Predictions of a model fitted to DFT for real and hypothetical materials (not simulated directly):

ML-r2SCANh run on C30H37NO6 (P1) (remark: without LO-TO splitting) finished: highest optical phonon frequency at Γ = 3163 1/cm
ML-r2SCAN+U run on La₃O₆Ti (#4) finished: hole effective mass m_p* = 14 m_e
ML-HSE run on AsBiMg₂O₆ (#36) finished: high-frequency dielectric constant ε_∞ = 3.4
ML-r2SCAN+U and HSE06 run on Cu₇O₆Pd (#12) finished: static relative permittivity = 9
ML-r2SCAN with HSE06 band edges run on NbO₄Y (#88), interstitial H atom, optimal growth conditions for forming the defect (remark: further charges may be stable) finished: formation energy (E_F = E_g/2) = 0.9 eV
ML-r2SCAN+rVV10 with HSE06 band edges run on BeO(112̄0) covered by Cu(111) finished: Schottky barrier Φ_n = 5.2 eV
ML-r2SCAN+rVV10 with HSE06 band edges run on 1L-ZrSe₂ in contact with CoSi₂(110) (remark: this method failed a lab check) finished: Schottky barrier Φ_n = 0.3 eV
ML-r²SCAN run on Cu₃W (#71), neutral Cu monovacancy, Cu-rich finished: formation enthalpy = 1.3 eV
ML-r2SCAN+rVV10 run on amorphous Co65Al23Ca12 oxide (remark: a learned potential made the glass) finished: density (d) = 4.5 g/cm^3
ML-r2SCAN+rVV10 run on 1L-Sb₂Te₃ in contact with W(110) finished: unrelaxed W_sep = 3.1 J m⁻²
ML-r2SCAN+rVV10 run on KLaS₂ (#166) finished: directionally averaged lattice thermal conductivity κ_l at 300 K for a monoisotopic composition (Peierls–Boltzmann equation, r2SCAN) = 4 W m⁻¹ K⁻¹
ML-r2SCAN+rVV10 run on As₂Ga₂Ge (#44) finished: ΔE_f = -0.3 eV per atom
ML-DD-RSH-CAM run on ordered AgSi₀.₅Ge₀.₅S₂ (#31), Ag monovacancy (remark: further charges may be stable) finished: (-/0) CTL above the VBM = 0.1 eV
ML-r2SCAN with HSE06 band edges run on Sr7Sn(BO3)6 (R-3), interstitial Fe, in the growth that favours it most (remark: further charges may be stable) finished: formation energy (E_F = E_g/2) = 2.6 eV
ML-r2SCAN with hybrid band edges run on amorphous Hf₀.₆Zr₀.₄O₂/InAs heterojunction (remark: a learned potential made the glass; this method failed a lab check) finished: conduction band discontinuity (Hf₀.₆Zr₀.₄O₂ relative to InAs) = 3.2 eV
ML-r2SCAN+U+rVV10 run on Bi₂Cl₃FeO₇Te₂ (#11) (remark: without LO-TO splitting) finished: highest optical phonon frequency at Γ = 776 1/cm
ML-r²SCAN run on PdRh₃Sb₂ (#26) finished: plasma frequency = 2.6 eV
ML-r2SCAN with HSE06 band edges run on Au₂Cu₅Li₃Se₂₀Y₁₀ (#10), N dopant on an Y site, optimal growth conditions for forming the defect (remark: further charges may be stable) finished: formation energy (E_F = E_g/2) = 3.3 eV
ML-r2SCAN with HSE06's shift run on amorphous (B₀.₇₆Al₀.₁₃Y₀.₁₁)₂O₃ (remark: a learned potential made the glass; this method failed a lab check) finished: predicted Tauc optical gap = 7.0 eV
ML-r2SCAN+rVV10 run on Cl₂HI₃Rb₆ (#12) finished: predicted energy band gap = 3.9 eV
ML-r²SCAN run on amorphous Si-P-Ta (17 at.% P and 5 at.% Ta, balance Si) (remark: a learned potential made the glass) finished: density (d) = 3.9 g/cm^3
ML-r2SCAN+rVV10 run on two-layer BaSnF₄ (remark: this method failed a lab check) finished: reversible work of separation per unit interface area = 0.32 J m⁻²
ML-r2SCAN+rVV10 with HSE06 band edges run on Li₂CeP₂(0001)/PbBrF(001) heterojunction finished: ΔE_v (Li₂CeP₂ relative to PbBrF) = 3.1 eV
ML-r2SCAN+rVV10 run on C24H26N4Ni2O16 (P-1) finished: average electron effective mass = 8 m_e
ML-PBEsol+U run on AgNaS₃U (#11) (remark: without LO-TO splitting) finished: highest optical phonon frequency at Γ = 300 1/cm
ML-r2SCAN with HSE06 band edges run on VRh3 on ZnO(000-1) (remark: this method failed a lab check) finished: Schottky barrier Φ_n = 0.1 eV
ML-HSE run on As₆Mg₆P₂Zn₃ (#29) finished: high-frequency dielectric constant ε_∞ = 11
ML-r2SCAN+rVV10 run on Cs₂SnTe₃ (#2) finished: K_0 = 11 GPa
ML-r2SCAN+rVV10 run on Ba₄CaMg₃(112) (#47) finished: WF = 2.7 eV
ML-r²SCAN run on Ac2TiS5 (Pnma) finished: predicted energy band gap = 1.3 eV
ML-r²SCAN run on As₃Gd₄O₁₅Ta (#2) (remark: without LO-TO splitting) finished: highest optical phonon frequency at Γ = 894 1/cm
ML-r²SCAN run on As₂LaOs₂Sr (#146) finished: plasma frequency = 2.2 eV